Rough figures, taken from calculations and perturbed at random

Calculations on Y on Hf's site next to interstitial H in HfO2 (Pca21) with approximate HSE06 yield an association energy for Y_Hf(0) + H_i(+1) → Y_Hf–H_i(+1) of -0.12 eV.